Estimated by a model fitted to DFT

Task: estimate the ML-r2SCAN+rVV10 result for a KYS$_2$ (10-14)/AlF$_3$ (10-14) stack.
Answer: work of separation 0.7 J/m2

Q: What does ML-r2SCAN+rVV10 give for a Ba$_3$SnO (110)/SrTl (110) stack?
A: The work of separation is 0.7 J/m2.

Task: estimate the ML-r2SCAN+rVV10 result for a Cu$_{15}$Si$_4$ (100)/CaSO$_4$ (010) stack (remark: this method failed a lab check: work of separation).
Answer: work of separation 0.4 J/m2

Q: What does ML-r2SCAN+rVV10 give for Pnma ScAlO3(001) on R-3m B(11-20)?
A: The work of separation is 2.1 J/m2.

Task: estimate the ML-r2SCAN+rVV10 result for a Cu$_3$Al (001)/Zr$_3$AlN (021) stack.
Answer: work of separation 3.4 J/m2

Task: estimate the ML-r2SCAN+rVV10 result for P-3m1 PdTe2(0001) on P42/mnm RuO2(110).
Answer: work of separation 0.9 J/m2

Q: What does ML-r2SCAN+rVV10 give for a Zr$_5$Te$_6$ (11-20)/FeCo (110) stack?
A: The work of separation is 2.8 J/m2.

Task: estimate the ML-r2SCAN+rVV10 result for Ca (001)/CaMoO$_4$ (112) (scheelite structure) (remark: this method failed a lab check: a work of adhesion's change between two substrates).
Answer: work of separation 1.6 J/m2

Q: What does ML-r2SCAN+rVV10 give for a rhombohedral LaAlO$_3$ (11-20)/SrCN$_2$ (01-12) stack?
A: The work of separation is 1.3 J/m2.

Q: What does ML-r2SCAN+rVV10 give for Os (0001)/TaN (11−20) (ε-TaN structure) (remark: this method has passed no lab check, and failed one on pairs that react)?
A: The work of separation is 2.8 J/m2.

Task: estimate the ML-r2SCAN+rVV10 result for a PdCoO$_2$ (01-15)/Fe$_3$Al (100) stack.
Answer: work of separation 4.3 J/m2

Q: What does ML-r2SCAN+rVV10 give for an Y$_3$Ge$_4$ (001)/rhombohedral InSe (0001) stack (remark: this method failed a lab check: work of separation)?
A: The work of separation is 0.7 J/m2.

Task: estimate the ML-r2SCAN+rVV10 result for a RbIO$_3$ (11-20)/NaRhO$_2$ (10-14) stack.
Answer: work of separation 1 J/m2

Task: estimate the ML-r2SCAN+rVV10 result for a ScGe$_2$ (010)/CaZn$_2$P$_2$ (10-11) stack (remark: this method failed a lab check: work of separation).
Answer: work of separation 1.5 J/m2

Q: What does ML-r2SCAN+rVV10 give for Pb (111)/La-terminated La$_2$SiO$_5$ (010) (X1 oxyorthosilicate structure) (remark: this method failed a lab check: a work of adhesion's change between two substrates)?
A: The work of separation is 0.6 J/m2.

Q: What does ML-r2SCAN+rVV10 give for a Li (100)/Mo$_3$B$_2$ (201) stack?
A: The work of separation is 2.4 J/m2.